Output of a DFT surrogate (not simulated directly):

1. triclinic Li2In2(PO4)3 (P-1): ML-r²SCAN+rVV10 estimated band gap 0.2 eV
2. rhombohedral NaPaO3 (R-3): ML-DFT-r2SCAN G 32 GPa
3. monoclinic ScSbSe3 (P21/m), Sc_Sb center, at the chemical potential limit most favorable to the defect: ML-r²SCAN+rVV10 with HSE06 band edges (remark: further charges may be stable) defect formation energy at mid-gap 0.0 eV
4. hexagonal NiSb (10-11) on top of tetragonal CaMoO4 (001): ML-r²SCAN+rVV10 (remark: this method failed a lab check) separation work 0.8 J/m2
5. amorphous Zr78Hf13Ti9 oxide: ML-r²SCAN+rVV10 (remark: a learned potential made the glass) Young's modulus 141 GPa
6. orthorhombic S2Mo3B3 (011) surface (Ibam): ML-DFT-r2SCAN surface energy per unit area 1.2 J/m2
7. tetragonal Ba4In2O (001) surface (I41/amd): ML-DFT-r2SCAN surface energy per unit area 0.5 J/m2
8. amorphous SiO2/HfO2 with an oxide layer of 75% Ga and 25% Lu: ML-DFT-r2SCAN (remark: a learned potential made the glass; this method failed a lab check; the HfO2 is largely crystalline) gate threshold voltage shift 0.03 V
9. monoclinic AgNiCrF6 (11-1) surface (C2/c), from the bulk band edges: ML-DFT-HSE06 valence band maximum below the vacuum level 7.3 eV
10. amorphous 30.1Al2O3–60.1GeO2–9.8In2O3 (mol%): ML-r²SCAN+rVV10 (remark: a learned potential made the glass) ΔEf -2.3 eV/atom
11. monoclinic Ag2Hg2MoO5 (P21/c), Ni_Mo center, at the chemical potential limit most favorable to the defect: ML-r²SCAN with HSE06 band edges (remark: further charges may be stable) defect formation energy at mid-gap 3.1 eV
12. tetragonal In3AlSb4 (I-42m), Bi_Sb center: ML-DFT-HSE06 (remark: further charges may be stable) (0/1−) level relative to the valence band maximum 0.9 eV